Crystal & Functional & Remark & Electron barrier height [eV] \\
\hline
ε-Ni$_3$N(10$\bar{1}$1)/monoclinic GaTe(20$\bar{1}$) Schottky contact & ML-r²SCAN+rVV10 with HSE06 band edges & this method failed a lab check & 0.90 \\